Calculated results with some random noise added

Task: estimate the approximate r²SCAN result for Ni migration by the interstitial mechanism in Si2N2O in Cmc21 (orthorhombic, charge +1, unpaired electrons: 1).
Answer: migration barrier (along [0 0 1]) 0 eV

Q: What does approximate HSE give for O on Se's site next to a vacancy of W in 2H-WSe2 in P63/mmc?
A: The binding energy (positive if they attract) (O_Se(0) + v_W(-2) → O_Se–v_W(-2)) is 0.98 eV.

Task: estimate the approximate HSE result for a scandium–carbon defect pair (Sc(Ga)–C(Ga)) in wurtzite gallium nitride in P6₃mc.
Answer: binding energy (positive if they attract) (between neutral defects) 0.47 eV

Q: What does approximate HSE give for a scandium–nitrogen defect pair (Sc(Zr)–N(O)) in monoclinic zirconium dioxide in P2₁/c (remark: N_O–Sc_Zr(+4) may not be converged; the host may rearrange around N_O–Sc_Zr(+3))?
A: The transition level above valence band (+4/+3) is 0.95 eV.

Q: What does approximate r²SCAN give for C migration by the interstitial mechanism in Y3Al5O12 in Ia-3d (garnet, charge +4)?
A: The migration barrier (in all three dimensions) is 2.65 eV.

Q: What does approximate HSE give for a lithium–zirconium defect pair (Liᵢ–Zr(Si)) in alpha-quartz silica in P3₂21?
A: The binding energy (positive if they attract) (Fermi level at mid-gap) is 0.49 eV.

Q: What does approximate r²SCAN give for interstitial hydrogen diffusion in β-silicon nitride (charge state -1)?
A: The migration barrier (along [0 0 1]) is 0.12 eV.

Task: estimate the approximate HSE result for a hydrogen–gallium defect pair (Hᵢ–Ga(Al)) in theta-aluminum oxide.
Answer: binding energy (positive if they attract) (between neutral defects) 0.1 eV

Task: estimate the approximate HSE result for a silicon–boron defect pair (Si(B)–B(N)) in h-boron nitride.
Answer: transition level above valence band (+1/0) 2.61 eV

Task: estimate the approximate HSE result for a titanium–silicon defect pair (Ti(Hf)–Si(Hf)) in hafnia in Pca2₁.
Answer: transition level below conduction band (-2/-3) 0.8 eV

Q: What does approximate r²SCAN give for interstitial phosphorus diffusion in rhombohedral lithium tantalate (charge state +5) (remark: In r2SCAN a form with the displaced host atom further from the guest, or the host further rearranged, lies up to 1.1 eV below the lowest compact form; The lowest form's or the saddle's largest moves, in the smaller cell and then in HSE06, add up to over 0.8 Å, so HSE06's value is less sure)?
A: The migration barrier (in all three dimensions) is 2.5 eV.

Task: estimate the approximate HSE result for B on Ge's site in α-quartz GeO2 in P3121 (remark: the host may rearrange around B_Ge(+1)).
Answer: transition level above valence band (+1/0) 0.33 eV

Q: What does approximate HSE give for a defect pair of a carbon self-interstitial and vanadium replacing silicon in 4H-silicon carbide?
A: The binding energy (positive if they attract) (Fermi level at the conduction band's bottom) is 0.99 eV.

Q: What does approximate HSE give for a magnesium–lanthanum defect pair (Mg(Hf)–La(Zr)) in ordered Hf₀.₅Zr₀.₅O₂ in Pc (alloy in an ordered configuration)?
A: The binding energy (positive if they attract) (La_Zr(-1) + Mg_Hf(-2) → La_Zr–Mg_Hf(-3)) is -0.32 eV.

Q: What does approximate HSE give for an oxygen–nitrogen defect pair (Oᵢ–N(Ge)) in diamond-cubic germanium?
A: The binding energy (positive if they attract) (between neutral defects) is 0.04 eV.

Q: What does approximate HSE give for a hafnium–aluminum defect pair (Hf(La)–Al(La)) in hexagonal lanthana in P3̄m1 (remark: the host may rearrange around Al_La–Hf_La(+2))?
A: The binding energy (positive if they attract) (Al_La(+1) + Hf_La(+1) → Al_La–Hf_La(+2)) is -0.36 eV.

Task: estimate the approximate HSE result for Pt on Si's site next to interstitial O in diamond cubic Si in Fd-3m.
Answer: transition level below conduction band (0/-1) 0.66 eV

Task: estimate the approximate HSE result for N on O's site next to interstitial H in wurtzite ZnO in P63mc (remark: N_O–H_i(+4) may not be converged; the host may rearrange around N_O(+3)).
Answer: binding energy (positive if they attract) (N_O(+3) + H_i(+1) → N_O–H_i(+4)) -1.08 eV

Q: What does approximate HSE give for a sulfur–aluminum defect pair (S(O)–Al(Ga)) in β-gallium(III) oxide (remark: the host may rearrange around Al_Ga–S_O(+4); S_O(+4) may not be converged; the host may rearrange around S_O(+4))?
A: The binding energy (positive if they attract) (Al_Ga(0) + S_O(+4) → Al_Ga–S_O(+4)) is 0.48 eV.

Task: estimate the approximate r²SCAN result for interstitial germanium diffusion in zircon-type ZrSiO₄ (charge state +4) (remark: r2SCAN's barrier changed by +0.51 eV from the smaller supercell to the larger, so it may not be converged in the cell's size).
Answer: migration barrier (along [0 0 1]) 0.73 eV

Task: estimate the approximate HSE result for a niobium–gallium defect pair (Nb(Sn)–Ga(Sn)) in rutile tin dioxide in P4₂/mnm.
Answer: transition level below conduction band (+1/0) 2.4 eV

Task: estimate the approximate r²SCAN result for interstitial zinc diffusion in bulk 2H-tungsten disulfide (charge state 0).
Answer: migration barrier (within the (0 0 1) plane) 1.01 eV

Q: What does approximate HSE give for a vacancy–zirconium defect pair (V(N)–Zr(Al)) in w-aluminum nitride?
A: The binding energy (positive if they attract) (Zr_Al(0) + v_N(0) → Zr_Al–v_N(0)) is 2.66 eV.

Q: What does approximate HSE give for a vacancy–calcium defect pair (V(Y)–Ca(Y)) in cubic yttria (remark: Ca_Y–v_Y(+2) can rearrange into a lower defect; the host may rearrange around Ca_Y–v_Y(+2); the host may rearrange around Ca_Y(+1); the host may rearrange around v_Y(+2); a lower state of v_Y(+2) may be missing)?
A: The binding energy (positive if they attract) (Fermi level at the host's own trapped hole's level) is 0.16 eV.

Q: What does approximate HSE give for a hydrogen–oxygen defect pair (Hᵢ–O(As)) in ZB gallium arsenide?
A: The binding energy (positive if they attract) (between neutral defects) is 2.59 eV.

Task: estimate the approximate r²SCAN result for interstitial argon diffusion in cuprite copper(I) oxide (charge state 0).
Answer: migration barrier (in all three dimensions) 0.7 eV

Q: What does approximate HSE give for a phosphorus–oxygen defect pair (P(In)–O(P)) in zinc-blende indium phosphide in F4̄3m?
A: The binding energy (positive if they attract) (between neutral defects) is 2.19 eV.

Q: What does approximate HSE give for a vacancy–silicon defect pair (V(As)–Si(In)) in CuAu-I ordered In₀.₅Ga₀.₅As in P4̄m2 (alloy in an ordered configuration) (remark: the host may rearrange around Si_In–v_As(0))?
A: The transition level above valence band (+2/0) is 0.58 eV.

Task: estimate the approximate HSE result for interstitial calcium diffusion in zinc-blende cadmium telluride (charge state +2).
Answer: migration barrier (in all three dimensions) 1.05 eV

Task: estimate the approximate HSE result for Ga on Zn's site next to N on O's site in InGaZnO4 in P2/m (an ordered alloy) (remark: Ga_Zn–N_O(+4) may not be converged).
Answer: transition level above valence band (+4/+1) 0.78 eV

Q: What does approximate HSE give for B on C's site next to Be on C's site in C in Fd-3m?
A: The binding energy (positive if they attract) (between neutral defects) is 2.12 eV.

Q: What does approximate HSE give for a magnesium–fluorine defect pair (Mg(Ti)–F(O)) in tetragonal STO (remark: sensitive to the host's soft mode; the perfect host can distort, which the reference lacks; the host may rearrange around Mg_Ti(0))?
A: The binding energy (positive if they attract) (between neutral defects) is 2.4 eV.